Estimates from a network trained on simulations for known or invented materials (not calculations)

Within ML-DFT-r2SCAN, ε-Tm2S3 (calculated at 300 K) is found to have an isotopically pure lattice thermal conductivity of 7 W/(m K).
Ta18Co6Ni3Sn6Rh2 (space group P-62m, no. 189) was studied in ML-DFT-r2SCAN, where its plasma frequency equals 2.0 eV.
CdZnS2 (space group R3m, no. 160) was studied in ML-DFT-r2SCAN (remark: without LO-TO splitting), where its highest zone-center phonon frequency equals 315 cm⁻¹.
Within ML-r²SCAN with HSE06 band edges, the MoB/GaN(10-10) metal-semiconductor junction (remark: this method failed a lab check) is found to have an electron barrier of 0.9 eV.